Estimated by a model fitted to DFT

monoclinic ZrO2 (space group P21/c), carbon replacing a zirconium atom next to a strontium atom occupying a zirconium site / surrogate HSE06 / defect-pair binding energy for C_Zr(-2) + Sr_Zr(-2) → C_Zr–Sr_Zr(-4) 0.09 eV
m-HfO2, I on O's site next to Lu on Hf's site / ML-estimated HSE06 / binding energy for all-neutral constituents 5.29 eV
3C-SiC, B at a site normally held by C as a nearest neighbour of As at a site normally held by C / ML-predicted HSE06 / defect-pair binding energy for As_C(+1) + B_C(0) → As_C–B_C(+1) 0.37 eV
alpha-quartz GeO2 (space group P3121), Cl in place of one O atom beside Be at a Ge site / estimated HSE06 / binding energy of the pair in charge state 0 2.23 eV
silicon, I_Si-Zn_Si complex / estimated HSE06 / fixed-charge binding energy for I_Si(+2) + Zn_Si(-1) → I_Si–Zn_Si(+1) 2.93 eV
zinc-blende GaAs, Al substituting for Ga directly beside one Ga atom in an interstitial position / ML-HSE06 / binding energy (positive if they attract) (Fermi level at the conduction band's bottom) 0.18 eV